Output of a DFT surrogate (not calculations).

formula; theory; remark; electron barrier height [eV]
ScAu on ZnS(110); ML-r²SCAN with HSE06 band edges; this method failed a lab check; 0.98